Estimated by a model fitted to DFT

When P63/mcm Zr5Si3(10-10) on Cmcm YSi(001) is calculated with estimated r²SCAN+rVV10, the work of separation is 2.65 J m-2. We ran estimated r²SCAN+rVV10 on Fm-3m Pd(110) deposited on Pm-3m Ca$_{3}$BiN(110) (remark: this method failed a lab check: work of separation) and found that its work of separation is 2.57 J m-2. We ran estimated r²SCAN+rVV10 on a Ba(110) coating on Pd$_{2}$Si(11−21) (remark: this method has passed no lab check, and failed one on pairs that react) and found that its work of separation is 2.06 J m-2. When Pm-3m VRh$_{3}$(111) deposited on Fm-3m Pt(111) is calculated with estimated r²SCAN+rVV10, the work of separation is 5.16 J m-2.